Estimates for ideal, clean interfaces

{"compound": "tetragonal SrTiN₂(001)/cubic SnF₃(100) interface", "method": "ML-predicted r2SCAN+rVV10", "work of separation [J/m^2]": 0.75}
{"compound": "trigonal IrGe₄(0001)/hexagonal K₃Bi(101̄0) interface", "method": "ML-predicted r2SCAN+rVV10", "remark": "this method failed a lab check: work of separation", "work of separation [J/m^2]": 1.03}
{"compound": "hexagonal YGa₂(112̄0)/tetragonal Mn₂Au(110) interface", "method": "ML-predicted r2SCAN+rVV10", "work of separation [J/m^2]": 2.41}
{"compound": "hexagonal Hf₅Al₃N(0001)/hexagonal NbAu₂(101̄0) interface", "method": "ML-predicted r2SCAN+rVV10", "work of separation [J/m^2]": 4.18}
{"compound": "I4/mmm In(101) on R-3m B6P(10-11)", "method": "ML-predicted r2SCAN+rVV10", "remark": "this method failed a lab check: work of separation", "work of separation [J/m^2]": 2.2}
{"compound": "C15 ScNi₂(100)/cubic Cu₃TaS₄(100) interface", "method": "ML-predicted r2SCAN+rVV10", "remark": "this method failed a lab check: work of separation", "work of separation [J/m^2]": 2.07}
{"compound": "Pnma NaMgF3(001) on P2/c Lu2WO6(001)", "method": "ML-predicted r2SCAN+rVV10", "work of separation [J/m^2]": 1.45}
{"compound": "monoclinic LuTaO₄(010)/tetragonal BaWO₄(101) interface", "method": "ML-predicted r2SCAN+rVV10", "work of separation [J/m^2]": 0.61}